Estimated by a model fitted to DFT

monoclinic HfO2, nearest-neighbor pair of a potassium atom occupying a hafnium site and calcium replacing a hafnium atom | ML-predicted HSE06 | complex binding energy for total charge -5: -1 eV
β-Ga2O3, Ti substituting for Ga with one Sr atom in place of a host Ga atom as its nearest neighbour | estimated HSE06 | binding energy for Sr_Ga(0) + Ti_Ga(+1) → Sr_Ga–Ti_Ga(+1): 0.39 eV
4H-SiC, C vacancy directly beside Na occupying one C site | surrogate HSE06 (remark: shallow levels aren't counted) | ε(+3/+2) above the valence band maximum: 0.36 eV
corundum (Al2O3), V_O-Li_i pair | ML-estimated HSE06 | binding energy (positive if they attract) (v_O(-1) + Li_i(+1) → v_O–Li_i(0)): 2.45 eV